Machine-learning estimates, not calculations

## Li2S(110) with a CaZrO3(010) overlayer
ML-r2SCAN+rVV10 results
work of separation: 1.22 J/m²

## AgSbF6(110) with a Mo3Si(110) overlayer
ML-r2SCAN+rVV10 results
remark: this method failed a lab check: work of separation
work of separation: 3.23 J/m²

## Fm-3m SrO(100) on C2/c SrSiO3(11-1)
ML-r2SCAN+rVV10 results
work of separation: 0.48 J/m²

## NaTmS2(0001) with a Co2FeSi(111) overlayer
ML-r2SCAN+rVV10 results
remark: this method failed a lab check: work of separation
work of separation: 1.03 J/m²

## LaNi2(111) with a CaTi2O4(010) overlayer
ML-r2SCAN+rVV10 results
work of separation: 2.02 J/m²

## GaO2H(100) with a TiSi2(111) (Fddd) overlayer
ML-r2SCAN+rVV10 results
remark: this method failed a lab check: work of separation
work of separation: 0.52 J/m²

## CaAgAs(10-10) with a RbAgO(110) overlayer
ML-r2SCAN+rVV10 results
work of separation: 0.7 J/m²

## SrZn2P2(0001) with a Nb3Pt(111) overlayer
ML-r2SCAN+rVV10 results
remark: this method failed a lab check: work of separation
work of separation: 3.02 J/m²

## Cmcm V2B3(010) on P-3m1 La2O3(01-11)
ML-r2SCAN+rVV10 results
remark: this method failed a lab check: work of separation
work of separation: 1.5 J/m²

## Ti4O5(001) with a MoSi2(001) overlayer
ML-r2SCAN+rVV10 results
work of separation: 2.34 J/m²

## LuVO4(110) with a TaC(100) overlayer
ML-r2SCAN+rVV10 results
remark: this method failed a lab check: work of separation
work of separation: 1.19 J/m²

## rhombohedral Al2O3(0001) with a TaAs(001) overlayer
ML-r2SCAN+rVV10 results
remark: this method failed a lab check: work of separation
work of separation: 1.52 J/m²

## PrB6(111) with a Ta2AlC(0001) overlayer
ML-r2SCAN+rVV10 results
work of separation: 4.29 J/m²

## BaB2Se6(001) with a LuMg(100) overlayer
ML-r2SCAN+rVV10 results
remark: this method failed a lab check: work of separation
work of separation: 4.12 J/m²

## P63/mmc TiSe(10-10) on Fm-3m Yb(100)
ML-r2SCAN+rVV10 results
work of separation: 1.45 J/m²

## Cmce Ga(100) on P63/mmc Zr2InN(0001)
ML-r2SCAN+rVV10 results
work of separation: 3.55 J/m²

## ZrSi(010) with an Ac(100) overlayer
ML-r2SCAN+rVV10 results
work of separation: 1.98 J/m²

## hexagonal La(0001) with a RuAl(110) overlayer
ML-r2SCAN+rVV10 results
work of separation: 3.32 J/m²

## Pbcn W2C(010) on R-3 ZnPtF6(01-12)
ML-r2SCAN+rVV10 results
remark: this method failed a lab check: work of separation
work of separation: 3.43 J/m²

## interface between Cu3Au(111) and CoSi2(111)
ML-r2SCAN+rVV10 results
remark: this method has passed no lab check, and failed one on pairs that react
work of separation: 2.84 J/m²

## Au(111) with a NbSb2(001) overlayer
ML-r2SCAN+rVV10 results
work of separation: 2.4 J/m²

## orthorhombic BiVO4(010) with a ZrN(100) overlayer
ML-r2SCAN+rVV10 results
remark: this method failed a lab check: work of separation
work of separation: 1.86 J/m²

## NbRu(111) with a CoSn2(101) overlayer
ML-r2SCAN+rVV10 results
work of separation: 3.46 J/m²

## HoTe(100) with a HfN(100) overlayer
ML-r2SCAN+rVV10 results
work of separation: 1.27 J/m²

## Rb2O(100) with a NbAs2(20-1) overlayer
ML-r2SCAN+rVV10 results
remark: this method failed a lab check: work of separation
work of separation: 0.62 J/m²

## Re(0001) with an YCo5(10-10) overlayer
ML-r2SCAN+rVV10 results
work of separation: 4.38 J/m²

## interface between Li(110) and NiSi2(111)
ML-r2SCAN+rVV10 results
remark: this method has passed no lab check, and failed one on pairs that react
work of separation: 2.22 J/m²

## interface between Al(111) and tungsten carbide-type TaN(10−10)
ML-r2SCAN+rVV10 results
remark: this method has passed no lab check, and failed one on pairs that react
work of separation: 1.79 J/m²

## ThCl4(001) with a Nb3Sn(100) overlayer
ML-r2SCAN+rVV10 results
remark: this method failed a lab check: work of separation
work of separation: 0.98 J/m²

## NiB(010) with a NiSb(10-10) overlayer
ML-r2SCAN+rVV10 results
work of separation: 1.44 J/m²

## CaCrO4(100) with a Mo3Ge(111) overlayer
ML-r2SCAN+rVV10 results
remark: this method failed a lab check: work of separation
work of separation: 2.24 J/m²

## Pd3P2S8(0001) with a ZrTe(11-20) overlayer
ML-r2SCAN+rVV10 results
remark: this method failed a lab check: work of separation
work of separation: 0.8 J/m²